Neural-network predictions for possibly hypothetical materials.

With ML-r2SCAN+rVV10, we obtain for Fr2NaCdGaSbP3 in P-1, triclinic a mh* of 1.48 m_e. Calculations on Rb3PoF in P4/mbm, tetragonal with ML-r2SCAN+rVV10 yield a mh* of 1.43 m_e. With ML-r2SCAN+U, we obtain for Bi2GaTiO6 in R3, rhombohedral a mh* of 5.0 m_e. With ML-r2SCAN+U, we obtain for BiZnVO5 in P2_1/c, monoclinic a mh* of 3.7 m_e.